| Compound | Symmetry | Theory | Drude plasma frequency [eV] |
|---|---|---|---|
| AlZn2Y2 | No. 65 | ML-r²SCAN | 4.32 |
| Ir7Cu4Cr3Mn3Hf9 | No. 59 | ML-r²SCAN | 2.16 |
| ZnMgSr3 | No. 63 | ML-r²SCAN | 3.33 |
| PdSe | No. 131 | ML-r²SCAN | 0.96 |
| InCo3 | No. 194 | ML-r²SCAN | 5.21 |
| SnMg2Ba2Si | No. 99 | ML-r²SCAN | 0.93 |
| Ti6Ni5Zn | C2/m | ML-r²SCAN | 2.54 |
| La4AlZnGeTe7Pd2 | I-42m | ML-r²SCAN+rVV10 | 2.21 |
| WTaB2 | No. 59 | ML-r²SCAN | 5.86 |
| IrRh5La8 | No. 82 | ML-r²SCAN | 2.11 |
| SrCa3Si8Ni10 | No. 40 | ML-r²SCAN | 3.12 |
| HfRu2Zn | P4/mmm | ML-r²SCAN | 5.57 |